# Predictions of a model fitted to DFT for materials that may not exist (not first-principles results)

monoclinic SSe<sub>2</sub>Te<sub>3</sub>Tm<sub>6</sub> (C2/m) / ML-HSE (remark: 4f levels left out) / estimated band gap with SOC: 0.00 eV
tetragonal Al<sub>5</sub>Co (I4/mcm) / ML-r²SCAN / Poisson's ratio: 0.272
Ba2SrLu2O6 (I4/mmm), at 300 K / ML-r²SCAN / percentage contribution of tunneling to thermal conductivity: 16.0
YCuO<sub>2</sub>(11-20) with a LaSF(001) overlayer / ML-r2SCAN+rVV10 / shortest interfacial contact distance: 2.38 angstrom
Mg4MnSe5 (Cm) / ML-r2SCAN and PBEsol+U / elastic modulus c<sub>12</sub>: 39 GPa
triclinic AgIS<sub>3</sub> (P-1) / ML-r2SCAN+rVV10 / widest gap in the phonon density of states: 167 cm⁻¹
P21/m ZrTe3(10-1) on P63/mmc CrSb(10-10) / ML-r2SCAN+rVV10 / ΔΦ (ZrTe<sub>3</sub> relative to CrSb): -0.23 eV
tetragonal IrPt<sub>6</sub>V (P4/mmm) / ML-r²SCAN / product of resistivity and electron mean free path along the least favourable axis: 11.0 ×10⁻¹⁶ Ω m²